Estimates for ideal, clean interfaces

With ML-predicted r2SCAN+rVV10, we obtain for tetragonal ZrH₂ (112) on a hexagonal InGaO₃ (101̄2) substrate (remark: this method failed a lab check: work of separation) a work of separation of 2.57 J/m².
With ML-predicted r2SCAN+rVV10, we obtain for hexagonal Re (0001) on a monoclinic HfO₂ (101̄) substrate (remark: this method failed a lab check: work of separation) a work of separation of 1.77 J/m².
Calculations on pyrite-type PdAs₂ (111) on a hexagonal ZrB₂ (0001) substrate with ML-predicted r2SCAN+rVV10 yield a work of separation of 3.87 J/m².
With ML-predicted r2SCAN+rVV10, we obtain for Ru (0001) on Ti₅Si₃ (101̄0) (remark: this method has passed no lab check, and failed one on pairs that react) a work of separation of 5.51 J/m².